Q: What does ML-r2SCAN+U give for monoclinic SeSi₂O₇ (Cm, monoclinic)?
A: The bulk modulus is 29.0 GPa.

Q: What does ML-r2SCAN give for orthorhombic magnesium rhodium germanide Mg₂RhGe (Amm2, orthorhombic)?
A: The bulk modulus is 85 GPa.

Task: estimate the ML-r2SCAN result for hexagonal hafnium gallium cobalt antimonide Hf₃GaCo₉Sb₈ (P6/mmm, hexagonal).
Answer: bulk modulus 136 GPa

Task: estimate the ML-r2SCAN result for orthorhombic intermetallic HfCu₅Al₇ (Imm2, orthorhombic).
Answer: bulk modulus 134 GPa

Task: estimate the ML-r2SCAN+U result for monoclinic MgB₂O₅ (C2, monoclinic).
Answer: bulk modulus 81 GPa

Q: What does ML-r2SCAN give for orthorhombic intermetallic Y₃W₆Pt₅ (Immm, orthorhombic)?
A: The bulk modulus is 208 GPa.

Task: estimate the ML-r2SCAN+rVV10 result for triclinic GdGe₁₅Se₃₁Br (P1, triclinic).
Answer: bulk modulus 18.9 GPa

Task: estimate the ML-r2SCAN+rVV10 result for tetragonal lead zirconium oxide PbZrO₄ (I4₁md, tetragonal).
Answer: bulk modulus 180 GPa